At the ML-r2SCAN level, Zn3Ga2Al3 (space group Immm, orthorhombic) shows a bulk modulus of 81 GPa. According to an ML model of a learned potential, Y0.45Si0.43Ta0.12O1.22N0.41 glass has a density of 4.71 g/cm³. At the ML-r2SCAN level, a (201)-oriented TiPd6In surface (space group P4/mmm, tetragonal) shows a work function of 4.62 eV. According to ML-r2SCAN+rVV10, TiS3 monolayer contacted by Mo(110) has a unrelaxed work of separation of 5.49 J/m². At the ML-r2SCAN+rVV10 with HSE06 band edges level, P4/mmm MnPd(110) on top of F-43m AlP(110) (remark: this method failed a lab check) shows an electron barrier of 0.75 eV. According to ML-r2SCAN, a (114)-oriented Y5AlB2 surface (space group I4/mcm, tetragonal) has a surface energy of 1.15 J/m². According to ML-r2SCAN with HSE06's shift, TiO2–Nb2O5–In2O3 glass (83 mol% TiO2, 12.3 mol% Nb2O5, 4.7 mol% In2O3) (remark: a learned potential made the glass; this method failed a lab check) has an estimated Tauc gap of 4.03 eV. At the ML-r2SCAN with HSE06 band edges level, O on N's site in SiN2 (space group Pa-3) (remark: further charges may be stable) shows a transition level above valence band (+1/0) of 1.73 eV. At the ML-HSE06+SOC level, a Cd0.8125Zn0.1875Se/Hg0.5Cd0.5S0.9375Se0.0625 heterostructure, pseudomorphic on InP(001) (remark: this method failed a lab check) shows a hole barrier from the first layer into the second of 0.22 eV. At the ML-r2SCAN level, a (0001)-oriented Hf3TlC2 surface (space group P6_3/mmc, hexagonal) shows a surface energy of 1.76 J/m². According to ML-r2SCAN+rVV10 with HSE06 band edges, the P4/nmm BiOI(001)/I-42d AgInTe2(110) interface has a valence offset (film less substrate) of -1.73 eV. At the ML-PBEsol level, the (100) surface of AgCrCo2Si2 (space group P21/m) shows a work function of 4.38 eV. According to ML-PBEsol+U, Sr13Bi6O4 (space group R-3m, rhombohedral) has a static dielectric constant of 21.5. At the ML-r2SCAN+rVV10 with HSE06 band edges level, the Fm-3m Ar(111)/I4/mmm Sr2TiO4(001) interface shows a valence offset (film less substrate) of -6.17 eV. At the ML-r2SCAN level, Zr3Al4Cu9Re2Au12 (space group Amm2, orthorhombic) shows a shear modulus of 51 GPa. According to ML-r2SCAN, the Zr3Ba/HfSiO4 interface (remark: a learned potential made the glass; this method failed a lab check) has an effective work function of 3.61 eV. At the ML-HSE06+SOC level, a Ga0.875Al0.125As/In0.125Ga0.875As0.3125P0.6875 heterostructure, pseudomorphic on GaAs(001) (remark: this method failed a lab check) shows an electron barrier from the first layer into the second of 0.15 eV. At the ML-r2SCAN level, the Ba–Hf exchange defect in BaHf(VO4)2 (space group C2/m, monoclinic) (charge: 0) shows an energy to exchange two nearby atoms of 4.44 eV. At the ML-r2SCAN with HSE06 band edges level, RhO2 on AlN(10-10) (remark: this method failed a lab check) shows an electron barrier of 3.80 eV. At the ML-r2SCAN+U level, the (101) surface of SrCoMnO4 (space group Cmmm) shows an ionization energy of 4.52 eV. At the ML-r2SCAN level, a (112)-oriented Ti3PdC4 surface (space group Immm, orthorhombic) shows a work function of 4.38 eV. According to ML-r2SCAN+U, the Va_O^{0} defect in Mn8Ag16O33 (space group P1, triclinic) (O-rich chemical potentials) has a formation energy of 0.33 eV. According to ML-r2SCAN with HSE06's shift, Y2O3–TiO2–Al2O3 glass (65.2 mol% Y2O3, 26.1 mol% TiO2, 8.7 mol% Al2O3) (remark: a learned potential made the glass; this method failed a lab check) has an estimated Tauc gap of 4.61 eV. At the ML-r2SCAN+rVV10 with HSE06 band edges level, the P-62m NaO(0001)/R-3m B6As(0001) interface shows a valence offset (film less substrate) of -0.12 eV. At the ML-r2SCAN+rVV10 level, 2L-WS3 (remark: this method failed a lab check) shows a work of separation of 0.313 J/m². At the ML-r2SCAN and PBEsol+U level, Ba2Cu2CoO2Se2 (space group I4/mmm, tetragonal) shows a static dielectric constant of 18.9. According to ML-r2SCAN, Y2In2GePt2 (space group Amm2, orthorhombic) has a plasma frequency of 3.66 eV. According to ML-r2SCAN+rVV10 with HSE06 band edges, the Fd-3m ZnGa2O4(110)/Pm-3m Sr3BiN(110) interface has a valence offset (film less substrate) of -4.12 eV. At the ML-r2SCAN+rVV10 level, amorphous Ta59Si35Zr6 oxide (remark: a learned potential made the glass) shows a formation energy of -3.03 eV/atom. According to ML-r2SCAN, the NbCd/ZrO2 interface (remark: a learned potential made the glass) has a unrelaxed work of separation of 0.91 J/m². At the ML-r2SCAN level, the ZrIr3/N-terminated diamond(110) interface shows an interface energy of 5.07 J/m². According to ML-r2SCAN+rVV10 with HSE06 band edges, the P4_12_12 TeO2(101)/Pnma Sr3GeO(100) interface has a valence offset (film less substrate) of -2.98 eV.